Within ML-r2SCAN+U, CaLa2NbCuO9 in P-1, triclinic is found to have a vibrational free energy (50 K) of 61.6 meV/atom.
Li4CaAl2 in I4/mmm was studied in ML-r2SCAN, where its bulk over shear modulus equals 1.36.
Sr17Ca4W2I2O30 in Pm, monoclinic was studied in ML-r2SCAN+U, where its vibrational free energy (1000 K) equals -293 meV/atom.
YSc2Ag2Rh4 in C2/m was studied in ML-r2SCAN, where its resistivity times mean free path along best axis equals 15.6 ×10⁻¹⁶ Ω m².
Within ML-r2SCAN, HfCo2Rh in P4/mmm is found to have a magnetisation of 0.607 T.
RbNi2CoO6 in C2/m, monoclinic was studied in ML-r2SCAN+U, where its bulk over shear modulus equals 1.95.
Within ML-r2SCAN+rVV10 and r2SCAN, CsTl2NbS4 in Cm, monoclinic is found to have a strongest infrared line of 416 cm-1.
Li substituting for Cd in CdGa6S9O in P63mc, hexagonal (in the growth limit that most favours this defect) was studied in ML-r2SCAN+rVV10 with HSE06 band edges (remark: further charges may be stable), where its formation energy with Fermi level at valence band top (charge -1) equals 1.72 eV.
YSAt in P4/nmm was studied in ML-r2SCAN+rVV10, where its distance to the next conduction band equals 0.03 eV.
Within ML-r2SCAN+rVV10, ZrIr3(100)/CuAlSe2(101) is found to have a shortest distance across of 2.37 Å.
Ti8Si16O47S in P1, triclinic was studied in ML-r2SCAN, where its electronic polarisability equals 53.9 Å³ per formula unit.
Within ML-r2SCAN, Er2Cr3SnS13 in C2, monoclinic (remark: 4f moments left out) is found to have a lead of parallel spins over the best other order of -6 meV per magnetic atom.
Within ML-r2SCAN, glaserite-type K3NaMo2O8 in P-3m1, trigonal is found to have an ionic permittivity of 5.9.
Ca5Si3Ge3P in Cm was studied in ML-r2SCAN+rVV10, where its reflectance (650 nm) equals 38.6 %.
Within ML-r2SCAN, BaSi5 in Immm, orthorhombic is found to have an interband ε2 (1.5 eV) of 10.2.
La8As5S3 in R-3m, rhombohedral was studied in ML-r2SCAN+rVV10, where its estimated band gap with spin-orbit coupling equals 0.00 eV.
Within ML-r2SCAN, Nb3Sn2Te5 in I-43m, cubic is found to have a largest thickness coupling k2 of 0.00 %.
Within ML-r2SCAN+rVV10, MgZn2S3 in Cmc21, orthorhombic is found to have a volume of 20.5 Å³ per atom.
Within ML-r2SCAN+rVV10 with HSE06 band edges, BaCO3(100) grown on rhombohedral Al2O3(0001) is found to have a conduction offset (film less substrate) of -1.67 eV.
Within ML-r2SCAN+rVV10 shifted to the HSE06 gap, K2LiAuSe2 in C2/m, monoclinic is found to have an estimated onset above band gap of 0.368 eV.
LaRh5SbAs2 in P4/mmm, tetragonal was studied in ML-r2SCAN, where its reflectance (650 nm) equals 56.5 %.
Within ML-r2SCAN, Pd3Bi2S2 in C2/m is found to have a universal anisotropy index of 2.75.
KGdY3TaC2O13 in C2/c, monoclinic was studied in ML-r2SCAN, where its vibrational free energy (200 K) equals 70.0 meV/atom.
Within ML-r2SCAN shifted to the HSE06 gap, Ba5SiO4(PO4)2 in P212121, orthorhombic is found to have an efficiency of an ideal solar cell 0.5 μm thick by direct absorption of 0.0 %.